Values estimated by a neural network (not first-principles results):

ML-r²SCAN run on YPdZnSi2 in No. 119 finished: ω_p = 4.56 eV
ML-r²SCAN run on Ni6Zn3Al2Ge3 in No. 206 finished: ω_p = 3.73 eV
ML-r2SCAN+rVV10 run on Ta6AsSe2 in No. 201 finished: ω_p = 2.82 eV
ML-r²SCAN run on Ca6Cu2Zn in No. 71 finished: ω_p = 2.64 eV
ML-r²SCAN run on AuAs2 in No. 15 finished: ω_p = 4.59 eV
ML-r²SCAN run on Ta16Mn3Cr9Co3Pd in P4/mmm finished: ω_p = 3.41 eV
ML-r²SCAN run on Ti6Rh7Al16 in No. 225 finished: ω_p = 2.24 eV
ML-r²SCAN run on Mg7Co2Te2 in No. 44 finished: ω_p = 1.97 eV
ML-r²SCAN run on Sr5Au2 in No. 15 finished: ω_p = 2.16 eV
ML-r²SCAN run on Sr3CuAu in No. 12 finished: ω_p = 2.57 eV
ML-r²SCAN run on La2Ni7Ru12 in P-3 finished: ω_p = 2.62 eV
ML-r²SCAN run on W2Rh6Pt in No. 12 finished: ω_p = 3.92 eV
ML-r²SCAN run on MgIr2Ag2 in No. 71 finished: ω_p = 5.24 eV
ML-r²SCAN run on BaAg2MgSn in P4/nmm finished: ω_p = 3.74 eV
ML-r²SCAN run on Ti4Zn2CuAgAu2 in No. 127 finished: ω_p = 2.79 eV
ML-r²SCAN run on CaHfGe3Ir in No. 166 finished: ω_p = 3.12 eV